the InxAl1−xSb (x = 0.375)/In0.1875Al0.8125As0.5Sb0.5 heterojunction (substrate: GaSb(001)) was studied in ML-HSE06+SOC (remark: this method failed a lab check), where its E_v(In0.375Al0.625Sb) - E_v(In0.1875Al0.8125As0.5Sb0.5) equals 0.4 eV.
AlAs0.625P0.375/Al0.25Ga0.75As0.625Sb0.375 on GaP(001) was studied in ML-HSE06+SOC (remark: this method failed a lab check), where its E_v(AlAs0.625P0.375) - E_v(Al0.25Ga0.75As0.625Sb0.375) equals -1.3 eV.
Si0.46875Ge0.53125/Ge on Si0.75Ge0.25(001) was studied in ML-HSE06+SOC (remark: this method failed a lab check), where its E_v(Si0.46875Ge0.53125) - E_v(Ge) equals -0.5 eV.
Within ML-HSE06+SOC, the InAs1−xSbx (x = 0.0625)/AlSb heterojunction (substrate: InP(001)) (remark: this method failed a lab check) is found to have an E_v(InAs0.9375Sb0.0625) - E_v(AlSb) of -0.2 eV.
Within ML-HSE06+SOC, the InxGa1−xN (x = 0.1875)/Mg0.25Cd0.125Zn0.625O heterojunction (substrate: ZnO(10−10)) (remark: this method failed a lab check) is found to have an E_v(In0.1875Ga0.8125N) - E_v(Mg0.25Cd0.125Zn0.625O) of 0.3 eV.
Hg0.5Mg0.5Se0.125Te0.875/AlSb on InAs0.1875Sb0.8125(001) was studied in ML-HSE06+SOC (remark: this method failed a lab check), where its E_v(Hg0.5Mg0.5Se0.125Te0.875) - E_v(AlSb) equals -0.5 eV.
Within ML-HSE06+SOC, the Al0.0625Ga0.9375As0.375P0.625/In0.3125Al0.6875As0.875Sb0.125 heterojunction (substrate: GaSb(001)) (remark: this method failed a lab check) is found to have an E_v(Al0.0625Ga0.9375As0.375P0.625) - E_v(In0.3125Al0.6875As0.875Sb0.125) of 0.2 eV.
Within ML-HSE06+SOC, In0.5Al0.0625Ga0.4375As0.75P0.25/MgS on InP(001) (remark: this method failed a lab check) is found to have an E_v(In0.5Al0.0625Ga0.4375As0.75P0.25) - E_v(MgS) of 2.2 eV.
Within ML-HSE06+SOC, the Al0.875Ga0.125P0.6875Sb0.3125/In0.125Al0.3125Ga0.5625As0.1875Sb0.8125 heterojunction (substrate: GaAs(001)) (remark: this method failed a lab check) is found to have an E_v(Al0.875Ga0.125P0.6875Sb0.3125) - E_v(In0.125Al0.3125Ga0.5625As0.1875Sb0.8125) of -1.0 eV.
Within ML-HSE06+SOC, the AlAs/In0.4375Al0.3125Ga0.25P heterojunction (substrate: GaP(001)) (remark: this method failed a lab check) is found to have an E_v(AlAs) - E_v(In0.4375Al0.3125Ga0.25P) of 0.1 eV.
Within ML-HSE06+SOC, the In0.1875Al0.625Ga0.1875As/AlAs1−xPx (x = 0.75) heterojunction (substrate: GaAs(110)) (remark: this method failed a lab check) is found to have an E_v(In0.1875Al0.625Ga0.1875As) - E_v(AlAs0.25P0.75) of 0.6 eV.
Within ML-HSE06+SOC, In0.0625Ga0.9375N/Mg0.0625Zn0.9375O on In0.3125Ga0.6875N(0001) (remark: this method failed a lab check) is found to have an E_v(In0.0625Ga0.9375N) - E_v(Mg0.0625Zn0.9375O) of 0.1 eV.
Within ML-HSE06+SOC, the GaAs1−xPx (x = 0.125)/In0.25Al0.5625Ga0.1875As0.875Sb0.125 heterojunction (substrate: GaP(110)) (remark: this method failed a lab check) is found to have an E_v(GaAs0.875P0.125) - E_v(In0.25Al0.5625Ga0.1875As0.875Sb0.125) of -0.2 eV.
Within ML-HSE06+SOC, the GaSb/In0.0625Al0.4375Ga0.5As0.5Sb0.5 heterojunction (substrate: InAs(001)) (remark: this method failed a lab check) is found to have an E_v(GaSb) - E_v(In0.0625Al0.4375Ga0.5As0.5Sb0.5) of 0.4 eV.
Al0.5625Ga0.4375Sb/In0.75Al0.1875Ga0.0625As on GaAs(001) was studied in ML-HSE06+SOC (remark: this method failed a lab check), where its E_v(Al0.5625Ga0.4375Sb) - E_v(In0.75Al0.1875Ga0.0625As) equals 0.8 eV.
Within ML-HSE06+SOC, the Si1−xGex (x = 0.125)/Si1−xGex (x = 0.03125) heterojunction (substrate: Si0.71875Ge0.28125(001)) (remark: this method failed a lab check) is found to have an E_v(Si0.875Ge0.125) - E_v(Si0.96875Ge0.03125) of 0.0 eV.
the In0.0625Al0.1875Ga0.75As/GaSb heterojunction (substrate: GaSb(001)) was studied in ML-HSE06+SOC (remark: this method failed a lab check), where its E_v(In0.0625Al0.1875Ga0.75As) - E_v(GaSb) equals -0.4 eV.
the AlxGa1−xN (x = 0.875)/CdxZn1−xO (x = 0.25) heterojunction (substrate: ZnO(10−10)) was studied in ML-HSE06+SOC (remark: this method failed a lab check), where its E_v(Al0.875Ga0.125N) - E_v(Cd0.25Zn0.75O) equals -0.5 eV.
In0.8125Ga0.1875P/AlAs0.3125P0.1875Sb0.5 on InP(001) was studied in ML-HSE06+SOC (remark: this method failed a lab check), where its E_v(In0.8125Ga0.1875P) - E_v(AlAs0.3125P0.1875Sb0.5) equals -0.3 eV.
Within ML-HSE06+SOC, the Cd0.625Mg0.375S0.8125Te0.1875/AlAs1−xSbx (x = 0.4375) heterojunction (substrate: Al0.5Ga0.5As(001)) (remark: this method failed a lab check) is found to have an E_v(Cd0.625Mg0.375S0.8125Te0.1875) - E_v(AlAs0.5625Sb0.4375) of -1.3 eV.
Within ML-HSE06+SOC, the Hg0.0625Cd0.5Mg0.4375S0.125Se0.75Te0.125/InxGa1−xAs (x = 0.25) heterojunction (substrate: InAs(001)) (remark: this method failed a lab check) is found to have an E_v(Hg0.0625Cd0.5Mg0.4375S0.125Se0.75Te0.125) - E_v(In0.25Ga0.75As) of -1.1 eV.
the GaAs1−xSbx (x = 0.6875)/ZnS0.125Se0.8125Te0.0625 heterojunction (substrate: ZnS0.9375Se0.0625(001)) was studied in ML-HSE06+SOC (remark: this method failed a lab check), where its E_v(GaAs0.3125Sb0.6875) - E_v(ZnS0.125Se0.8125Te0.0625) equals 1.7 eV.
Within ML-HSE06+SOC, the Si1−xGex (x = 0.875)/InP heterojunction (substrate: GaAs(110)) (remark: this method failed a lab check) is found to have an E_v(Si0.125Ge0.875) - E_v(InP) of 0.7 eV.
In0.375Al0.1875Ga0.4375Sb/GaAs0.9375Sb0.0625 on GaSb(001) was studied in ML-HSE06+SOC (remark: this method failed a lab check), where its E_v(In0.375Al0.1875Ga0.4375Sb) - E_v(GaAs0.9375Sb0.0625) equals 0.2 eV.